Surrogate-model predictions

When ruthenium interstitial migration in rhombohedral LiTaO₃ (1+ charge state) is calculated with surrogate DFT-r2SCAN, the migration barrier is 1.8 eV. We ran estimated DFT-r2SCAN on Cr migration by the vacancy mechanism in SiC (F-43m) (3C, on C's site, paired with a vacancy of C, charge 0) and found that its migration barrier is 5.8 eV.